These calculated values have been blurred a little, so none is exact.

Density functional theory with approximate DFT-HSE06 puts the transition level ε(−/0) measured from the VBM for a Sn–Li defect pair (Sn_Ga–Li_Ga) in wurtzite gallium nitride (P6_3mc) at 1.4 eV.
For a system consisting of a F–N defect pair (F_i–N_O) in IGZO (P2/m, alloy with ordered site occupancy) (remark: N_O–F_i(+2) can rearrange into a lower defect; N_O–F_i(+1) can rearrange into a lower defect; the host may rearrange around N_O–F_i(+1); N_O–F_i can rearrange into a lower defect), the approximate PBE0 transition level ε(+/2+) measured from the VBM is 0.2 eV.
Result for an O–C defect pair (O_i–C_i) in 4H-silicon carbide, approximate DFT-HSE06 level, transition level ε(2−/−) measured from the VBM: 3.19 eV.
Method: approximate PBE0; property: transition level ε(3+/4+) measured from the VBM; structure: Hf on Si's site next to N on O's site in α-quartz SiO2 (P3221) (remark: the host may rearrange around Hf_Si–N_O(+4); Hf_Si–N_O(+4) may not be converged; Hf_Si–N_O(+3) may not be converged); value: about 0.58 eV.
Result for an O–vacancy defect pair (O_i–V_Ge) in zinc-blende SiGe (alloy with ordered site occupancy) (remark: the host may rearrange around v_Ge–O_i(-1); v_Ge–O_i can rearrange into a lower defect), approximate DFT-r2SCAN level, transition level ε(−/0) measured from the VBM: 0.8 eV.
